{"formula": "Na2CaGeSe2S2", "sg": "Pmn21, no. 31", "xc": "ML-r²SCAN", "second-order elastic constant C11 [GPa]": 59}
{"formula": "NaZn(BH4)3", "sg": "P21/c, no. 14", "xc": "ML-r²SCAN", "second-order elastic constant C11 [GPa]": 15}
{"formula": "Ca2MgAl3", "sg": "P63/mmc, no. 194", "xc": "ML-r²SCAN", "second-order elastic constant C11 [GPa]": 102}
{"formula": "CaMnRhGe2", "sg": "I-4m2, no. 119", "xc": "ML-r²SCAN", "second-order elastic constant C11 [GPa]": 159}
{"formula": "YTmAl2Fe2Ir2", "sg": "P63mc, no. 186", "xc": "ML-r²SCAN", "second-order elastic constant C11 [GPa]": 214}
{"formula": "CdMnAsO", "sg": "P4/nmm, no. 129", "xc": "ML-r²SCAN", "second-order elastic constant C11 [GPa]": 126}
{"formula": "C13H18BF4NO2", "sg": "P21", "xc": "ML-r2SCAN+rVV10", "second-order elastic constant C11 [GPa]": 22}
{"formula": "ZrScCoIr", "sg": "P2/m, no. 10", "xc": "ML-r²SCAN", "second-order elastic constant C11 [GPa]": 247}
{"formula": "Al12InO20", "sg": "I23, no. 197", "xc": "ML-r²SCAN", "second-order elastic constant C11 [GPa]": 364}
{"formula": "Ti3CuZn2N", "sg": "Fd-3m, no. 227", "xc": "ML-r²SCAN", "second-order elastic constant C11 [GPa]": 294}
{"formula": "ZrMn4Al8", "sg": "I4/mmm, no. 139", "xc": "ML-r²SCAN", "second-order elastic constant C11 [GPa]": 255}
{"formula": "Hf4Mg5Zr", "sg": "P4/mmm, no. 123", "xc": "ML-r²SCAN", "second-order elastic constant C11 [GPa]": 113}
{"formula": "Mn2P2Se7", "sg": "C2", "xc": "ML-r²SCAN", "second-order elastic constant C11 [GPa]": 58}
{"formula": "Pt5ZnV2", "sg": "F222, no. 22", "xc": "ML-r²SCAN", "second-order elastic constant C11 [GPa]": 346}
{"formula": "La2CuFe4", "sg": "P21/m", "xc": "ML-r²SCAN", "second-order elastic constant C11 [GPa]": 99}
{"formula": "Tb8Mg3Mn2CdSe12O6", "sg": "P-1", "xc": "ML-r²SCAN", "second-order elastic constant C11 [GPa]": 135}